ML-DFT-r2SCAN gives monoclinic Sr₄LiInSiP₅ (#6) a formation energy of -1.05 eV/atom.
ML-DFT-r2SCAN gives InNb3N6 (Cmcm) a formation energy of -0.73 eV/atom.